Machine-learning estimates, not calculations

zinc-blende ZnTe, complex of Te at an interstitial site and C on the Te sublattice at nearest-neighbour separation by ML-estimated HSE06 (remark: shallow levels aren't counted) => ε(+1/0) above the valence band maximum 0.04 eV
hafnon, HfSiO4, V_Hf defect next to substitutional Cd on the Si site by surrogate HSE06 (remark: shallow levels aren't counted) => transition level above valence band (-4/-6) 3.04 eV